Estimated by a model fitted to DFT

{"compound": "orthorhombic vanadium monoboride (010) covered by hexagonal hafnium(0001)", "method": "ML-estimated r2SCAN+rVV10", "ideal work of separation [J m⁻²]": 5.25}
{"compound": "tetragonal calcium peroxide (001) covered by tetragonal SrZnF4(001)", "method": "ML-estimated r2SCAN+rVV10", "ideal work of separation [J m⁻²]": 0.66}
{"compound": "P-3m1 CaZn2As2(10-11) on Pnma BiCuS2(001)", "method": "ML-estimated r2SCAN+rVV10", "ideal work of separation [J m⁻²]": 0.55}
{"compound": "cubic potassium zinc fluoride (110) covered by hexagonal Zr5Al3C(10-10)", "method": "ML-estimated r2SCAN+rVV10", "remark": "this method failed a lab check: work of separation", "ideal work of separation [J m⁻²]": 1.66}
{"compound": "P-3m1 ZrTe2(0001) on P63/mmc NiSb(10-10)", "method": "ML-estimated r2SCAN+rVV10", "ideal work of separation [J m⁻²]": 0.37}
{"compound": "orthorhombic silver copper sulfide (010) covered by cubic potassium hydride (100)", "method": "ML-estimated r2SCAN+rVV10", "ideal work of separation [J m⁻²]": 0.3}
{"compound": "orthorhombic platinum monogermanide (101) covered by cubic platinum(111)", "method": "ML-estimated r2SCAN+rVV10", "ideal work of separation [J m⁻²]": 3.45}
{"compound": "orthorhombic BaPd(010) covered by cubic ZrRu(100)", "method": "ML-estimated r2SCAN+rVV10", "ideal work of separation [J m⁻²]": 2.24}